# Surrogate-model predictions for possibly hypothetical materials (not first-principles results)

ML-HSE06+D3 run on MgSbS3 [R-3], neutral S vacancy, S-rich finished: defect formation energy = 1.05 eV
ML-r2SCAN meta-GGA run on Y2Sc9Co9Si14 [P1, No. 1], neutral Si vacancy defect (Vac_Si), at the Si-rich extreme finished: defect formation energy = 2.33 eV
ML-r2SCAN meta-GGA run on TaScN2 [Pmmn, No. 59], neutral N vacancy defect (Vac_N), at the N-rich extreme finished: defect formation energy = 3.60 eV
ML-r2SCAN+rVV10 run on Ge34H18S20Ca5 [P-1, No. 2], neutral S vacancy defect (Vac_S), at the S-rich extreme finished: defect formation energy = 2.17 eV
ML-r2SCAN meta-GGA run on Dy2Ta3Ge4 [P21/c, No. 14], neutral Dy vacancy defect (Vac_Dy), at the Dy-rich extreme finished: defect formation energy = 3.57 eV
ML-r2SCAN meta-GGA run on Ag2GaBO4 [P-1, No. 2], neutral Ag vacancy defect (Vac_Ag), at the Ag-rich extreme finished: defect formation energy = 0.64 eV
ML-r2SCAN meta-GGA run on Pb3SiO5 [I4/mcm, No. 140], neutral O vacancy defect (Vac_O), at the O-rich extreme finished: defect formation energy = 4.29 eV
ML-r2SCAN meta-GGA run on Ta4Ni2Pt3 [Cmmm, No. 65], neutral Ni vacancy defect (Vac_Ni), at the Ni-rich extreme finished: defect formation energy = 2.00 eV
ML-r2SCAN meta-GGA run on NiOs3 [P63/mmc, No. 194], neutral Os vacancy defect (Vac_Os), at the Os-rich extreme finished: defect formation energy = 1.82 eV
ML-r2SCAN+rVV10 run on Cs5SnBiP2 [P21/c], neutral Sn vacancy, Sn-rich finished: defect formation energy = 1.78 eV
ML-r2SCAN+rVV10 run on In2AlSb3 [I-4m2, No. 119], neutral Al vacancy defect (Vac_Al), at the Al-rich extreme finished: defect formation energy = 2.58 eV
ML-r2SCAN meta-GGA run on BaZrP2 [R-3m], neutral Ba vacancy, Ba-rich finished: defect formation energy = 4.24 eV
ML-r2SCAN meta-GGA run on YGe12O20 [I23], neutral O vacancy, O-rich finished: defect formation energy = 2.55 eV
ML-r2SCAN+rVV10 run on AgCdInSe3 [C2221], neutral Ag vacancy, Ag-rich finished: defect formation energy = 0.80 eV
ML-r2SCAN meta-GGA run on Cu2Al3 [P4132, No. 213], neutral Al vacancy defect (Vac_Al), at the Al-rich extreme finished: defect formation energy = 0.66 eV
ML-r2SCAN meta-GGA run on ErSZn [P-62m, No. 189], neutral S vacancy defect (Vac_S), at the S-rich extreme finished: defect formation energy = 4.11 eV